Estimates, from a fitted model

Columns: ML-estimated resistivity [microhm-centimetres]; ML-estimated formation enthalpy [eV per atom]
FeNb5Sb3 (No. 193): 140, -0.34
CCo2LuNi2: 65, -0.33
Al9AuFe2: 110, -0.28
AlCeSi2 (No. 141): 60, -0.59
ZrNiGe: 240, -0.84
InNNbTa: 65, -0.70
TaC0.735Si0.245: 51, -0.64
Bi2Ni2S4Tb: 120, -0.84
LaAl0.97Si1.03: 50, -0.69
Mn3N: 160, -0.31
Ge13Ir4Pr3: 90, -0.60
Ca3Co4Sn13 (No. 223): 74, -0.32
ScPd2S: 65, -1.09
Ba0.8F0.2: 90, -1.18
Fe3Si5Yb2: 200, -0.57
B2NNi2Pr: 37, -0.72